Neural-network predictions for possibly hypothetical materials.

orthorhombic Cr11Si24Te (F222)
functional: ML-DD-r²SCANH with spin-orbit coupling
estimated energy band gap: 0.50 eV

NiTi2SnTe6 (P-1)
functional: ML-HSE06
estimated energy band gap: 0.00 eV

triclinic WMn6O12 (P-1)
functional: ML-r2SCAN
G-modulus: 66 GPa

monoclinic Ga2O5Se (P21/c), carriers: electrons
functional: ML-HSE06 with spin-orbit coupling where it matters, over all directions
average electron effective mass: 1.01 m₀